Output of a DFT surrogate for known or invented materials (not first-principles results).

Compound; Functional; Specific interface energy γ_i [J/m2]
LaOs2 on Si(110), with segregated Pt; ML-DFT-r2SCAN; -1.1
PtPb4/indium phosphide (110) metal-semiconductor junction; ML-DFT-r2SCAN; 0.6
TiPt3/zinc oxide (0001) metal-semiconductor junction; ML-DFT-r2SCAN; 0.0
TaN on β-Ga2O3(-201); ML-DFT-r2SCAN; -2.6
lutetium monosilicide/gallium nitride (0001) metal-semiconductor junction; ML-DFT-r2SCAN; 0.1
diiron phosphide/gallium antimonide (001) metal-semiconductor junction; ML-DFT-r2SCAN; 2.0
trinickel aluminide/gallium phosphide (001) metal-semiconductor junction; ML-DFT-r2SCAN; 0.7
YB2 on AlAs(110); ML-DFT-r2SCAN; 0.7
TaV2/InAlP2(001) metal-semiconductor junction; ML-DFT-r2SCAN; -0.2
ScNi2/cadmium selenide (10-10) metal-semiconductor junction; ML-DFT-r2SCAN; -0.1
Pt2Ga3 on AlGaN2(000-1); ML-DFT-r2SCAN; 1.8
RhSn/zinc sulfide (001) metal-semiconductor junction; ML-DFT-r2SCAN; 1.2
PdSn3 on CdZnTe2(110); ML-DFT-r2SCAN; 0.5
Hf2Au/4H-SiC(000-1) metal-semiconductor junction; ML-DFT-r2SCAN; 1.4
indium/O-terminated diamond(110) metal-semiconductor junction; ML-DFT-r2SCAN; 0.7
ZrMo2/c-BN(001) metal-semiconductor junction; ML-DFT-r2SCAN; 3.2
ZrNi on BAs(001); ML-DFT-r2SCAN; 0.1
niobium disilicide/gallium phosphide (110) metal-semiconductor junction; ML-DFT-r2SCAN; 1.4
zirconium nitride/silicon(111) metal-semiconductor junction, with segregated Sn; ML-DFT-r2SCAN; 1.4
Ti3Rh5/gallium antimonide (001) metal-semiconductor junction; ML-DFT-r2SCAN; 0.7
diplatinum silicide/gallium arsenide (001) metal-semiconductor junction; ML-DFT-r2SCAN; 0.9
potassium/AlGaN2(000-1) metal-semiconductor junction; ML-DFT-r2SCAN; 1.9
La3S4 on Si(001), with segregated H; ML-DFT-r2SCAN; 0.9
Zr2Cu/6H-SiC(0001) metal-semiconductor junction; ML-DFT-r2SCAN; 0.8